# Predictions of a model fitted to DFT for known or invented materials

[ML-r2SCAN meta-GGA] VBr2·2H2O [C2/m, no. 12] (remark: without LO-TO splitting): highest zone-center phonon frequency = 3552 cm-1
[ML-r2SCAN meta-GGA] YCu2F6 [C2/m, no. 12] (remark: without LO-TO splitting): highest zone-center phonon frequency = 483 cm-1
[ML-r2SCAN meta-GGA] TiNb2Ga2O10 [P-1] (remark: without LO-TO splitting): highest zone-center phonon frequency = 871 cm-1
[ML-r2SCAN+rVV10] RhGaTe3 [R-3] (remark: without LO-TO splitting): highest zone-center phonon frequency = 234 cm-1
[ML-r2SCAN+rVV10] TiW2O8 [P-3m1, no. 164] (remark: without LO-TO splitting): highest zone-center phonon frequency = 1046 cm-1
[ML-PBEsol+U] Sr2TaIrTe6 [P21] (remark: without LO-TO splitting): highest zone-center phonon frequency = 206 cm-1
[ML-r2SCAN meta-GGA] Ba2CuTaTe5 [C2/m, no. 12] (remark: without LO-TO splitting): highest zone-center phonon frequency = 198 cm-1
[ML-HSE06 hybrid DFT] NiAl2Ge2O6 [P-31m] (remark: without LO-TO splitting): highest zone-center phonon frequency = 877 cm-1
[ML-r2SCAN+U] PaFeO4 [C2/m, no. 12] (remark: without LO-TO splitting): highest zone-center phonon frequency = 723 cm-1
[ML-r2SCAN meta-GGA] LaNiBi [F-43m] (remark: without LO-TO splitting): highest zone-center phonon frequency = 141 cm-1
[ML-r2SCAN+rVV10] Ba3SSe2 [P-3m1, no. 164] (remark: without LO-TO splitting): highest zone-center phonon frequency = 194 cm-1
[ML-r2SCAN+U] K2CuO2 [P-3m1, no. 164] (remark: without LO-TO splitting): highest zone-center phonon frequency = 609 cm-1
[ML-HSEsol] Cd3AsBr3 [Pm, no. 6] (remark: without LO-TO splitting): highest zone-center phonon frequency = 248 cm-1
[ML-r2SCAN meta-GGA] BeSiAsP [P-6, no. 174] (remark: without LO-TO splitting): highest zone-center phonon frequency = 592 cm-1
[ML-PBE0] ZrCO4 [I4122, no. 98] (remark: without LO-TO splitting): highest zone-center phonon frequency = 1477 cm-1
[ML-r2SCAN meta-GGA] PrIn2O4Br [P21, no. 4] (remark: without LO-TO splitting): highest zone-center phonon frequency = 616 cm-1
[ML-r2SCAN+rVV10] Sb2Cu3 [C2/m, no. 12] (remark: without LO-TO splitting): highest zone-center phonon frequency = 213 cm-1
[ML-HSE06 hybrid DFT] rubidium metavanadate [Pbcm, no. 57] (remark: without LO-TO splitting): highest zone-center phonon frequency = 1014 cm-1
[ML-r2SCAN0] La3MnIn2P3O16 [P21/m] (remark: without LO-TO splitting): highest zone-center phonon frequency = 1103 cm-1
[ML-r2SCAN meta-GGA] pyrochlore Tl2Ru2O7 (remark: without LO-TO splitting): highest zone-center phonon frequency = 695 cm-1
[ML-r2SCAN+rVV10] Ba3SeF3 [R-3, no. 148] (remark: without LO-TO splitting): highest zone-center phonon frequency = 237 cm-1
[ML-r2SCAN meta-GGA] BaScIrO6 [P312] (remark: without LO-TO splitting): highest zone-center phonon frequency = 709 cm-1
[ML-r2SCAN+U] La2Hf7Ni16W7O47 [P21, no. 4] (remark: without LO-TO splitting): highest zone-center phonon frequency = 817 cm-1
[ML-HSEsol] PIn2S4 [P4/nnc, no. 126] (remark: without LO-TO splitting): highest zone-center phonon frequency = 501 cm-1
[ML-r2SCAN meta-GGA] Cs2BaSiTeO3 [Cmce, no. 64] (remark: without LO-TO splitting): highest zone-center phonon frequency = 955 cm-1
[ML-r2SCAN+rVV10] ordered Cd0.75Zn0.25Se [P-43m, no. 215] (remark: without LO-TO splitting): highest zone-center phonon frequency = 203 cm-1
[ML-r2SCAN+rVV10] KCuUSe3 [Cmcm, no. 63] (remark: without LO-TO splitting): highest zone-center phonon frequency = 211 cm-1
[ML-r2SCAN meta-GGA] YCu3Se3 [P-31m, no. 162] (remark: without LO-TO splitting): highest zone-center phonon frequency = 216 cm-1
[ML-r2SCAN meta-GGA] RaPdO3 [P63/mmc, no. 194] (remark: without LO-TO splitting): highest zone-center phonon frequency = 601 cm-1
[ML-r2SCAN meta-GGA] Ca4Zr3PoO12 [P-1, no. 2] (remark: without LO-TO splitting): highest zone-center phonon frequency = 720 cm-1
[ML-r2SCAN meta-GGA] lanthanum oxyselenide [I4/mmm, no. 139] (remark: without LO-TO splitting): highest zone-center phonon frequency = 445 cm-1
[ML-r2SCAN+U] MnTeGeO5 [Pnma] (remark: without LO-TO splitting): highest zone-center phonon frequency = 874 cm-1